Surrogate-model predictions

Crystal	Method	Remark	Work of separation [J/m²]
cubic ZrB12(111)/rhombohedral Al2O3(0001)	estimated r2SCAN+rVV10	this method failed a lab check: work of separation	1.68
cubic ScS(100)/orthorhombic YSi(010)	estimated r2SCAN+rVV10	-	1.47
Mo(110) on TiSi2(010) (C49 structure)	estimated r2SCAN+rVV10	this method has passed no lab check, and failed one on pairs that react	4.37
orthorhombic FeAl3Si2(001)/bcc V(100)	estimated r2SCAN+rVV10	-	4.45
P-3m1 Sb2Te(0001) on R-3 BiI3(0001)	estimated r2SCAN+rVV10	this method failed a lab check: work of separation	0.28
Mg(0001)/β-gallia-structured Ga2O3(100) interface	estimated r2SCAN+rVV10	this method failed a lab check: a work of adhesion's change between two substrates	0.72
Fm-3m Mg2Si(110) on P63/mmc LiO(11-20)	estimated r2SCAN+rVV10	-	2.34
hexagonal Cd(10-10)/cubic AuZn(110)	estimated r2SCAN+rVV10	-	1.66
Pm-3n Nb3Pt(100) on Pnma MoGe2(001)	estimated r2SCAN+rVV10	-	3.89
orthorhombic YSi(111)/tetragonal AgTaF6(110)	estimated r2SCAN+rVV10	this method failed a lab check: work of separation	1.25
Pd(111)/LiYF4(112) interface	estimated r2SCAN+rVV10	this method failed a lab check: a work of adhesion's change between two substrates	0.57
tetragonal Cr5B3(001)/trigonal SrSb2O6(10-12)	estimated r2SCAN+rVV10	this method failed a lab check: work of separation	2.96
monoclinic AlNbO4(110)/cubic ScAuSn(110)	estimated r2SCAN+rVV10	-	1.3
Fm-3m TiC(100) on Im-3m Mo(110)	estimated r2SCAN+rVV10	-	4.27
cubic MgAg(110)/monoclinic Te2O5(100)	estimated r2SCAN+rVV10	this method failed a lab check: work of separation	3.05
bcc Li(111)/tetragonal NbAs(001)	estimated r2SCAN+rVV10	-	2.43
C15 MgCu2(111)/fcc Ag(100)	estimated r2SCAN+rVV10	-	2.38
cubic TaN(100)/orthorhombic RuGa2(111)	estimated r2SCAN+rVV10	this method failed a lab check: work of separation	1.82
orthorhombic RuB2(001)/cubic PtSn2(111)	estimated r2SCAN+rVV10	-	2.5
I-4 Ti3Ge(110) on Pnma InSbS3(001)	estimated r2SCAN+rVV10	this method failed a lab check: work of separation	2.62
hexagonal Co(10-11)/orthorhombic RuGa2(001)	estimated r2SCAN+rVV10	this method failed a lab check: work of separation	3.91
rhombohedral Sb2TeSe2(0001)/tetragonal MgF2(101)	estimated r2SCAN+rVV10	-	0.24
Fd-3m ZrMo2(100) on P4/nmm AcOCl(001)	estimated r2SCAN+rVV10	this method failed a lab check: work of separation	0.81
L12 NbIr3(100)/B27-TiB(001)	estimated r2SCAN+rVV10	-	5.55
tetragonal Ti2N(110)/hexagonal NbSe2(0001)	estimated r2SCAN+rVV10	-	3.05
rhombohedral Bi(01-12)/C15 MgCu2(110)	estimated r2SCAN+rVV10	-	1.75
WC-type MoP(10-10)/cubic PbS(110)	estimated r2SCAN+rVV10	this method failed a lab check: work of separation	0.84
Pm-3n Nb3Sn(100) on Im-3m Nb(110)	estimated r2SCAN+rVV10	-	3.99
Fm-3m Al(111) on Pm-3m Ni3Ge(100)	estimated r2SCAN+rVV10	-	5.15
Mo(110)/HfGeO4(112) interface	estimated r2SCAN+rVV10	this method failed a lab check: a work of adhesion's change between two substrates	2.75
β-WP2(010)/cubic ScAl3(100)	estimated r2SCAN+rVV10	-	2.17
TaN(11-20) [P-6m2]/cubic LaPd3(111)	estimated r2SCAN+rVV10	-	3.42